# Machine-learning estimates for known or invented materials (not first-principles results)

With ML-r2SCAN+rVV10, we obtain for C12H14MgCl2N2 [P21/c] an electron effective mass of 6 m_0.